Formula & Space group & Theory & Remark & Result \\
\hline
Zn$_2$HfGeO$_6$ & #11 & ML-HSE06 & - & clamped-ion dielectric permittivity ε(∞) 3.90 \\
Ti$_9$Mo$_3$N$_{11}$ & #156 & ML-r²SCAN & without LO-TO splitting & highest phonon wavenumber at q = 0 (without LO–TO splitting) 647 cm-1 \\